Machine-learning estimates, not calculations

HfO2 (Pca21), Re migration by the interstitial mechanism, polar orthorhombic, charge +1 by ML-estimated DFT (r2SCAN) -> migration barrier 2.65 eV
corundum (Al₂O₃), zinc-beryllium pair (Zn_Al–Be_Al) by surrogate hybrid DFT (HSE06) (remark: shallow levels aren't counted) -> trap level E_t − E_v (0/-) 1.31 eV